crystal	theory	remark	formation energy [eV/atom]
aluminum silicon lanthanum oxide glass (Al$_{0.47}$Si$_{0.28}$La$_{0.25}$O$_{1.64}$)	ML-r2SCAN+rVV10	a learned potential made the glass	-3.31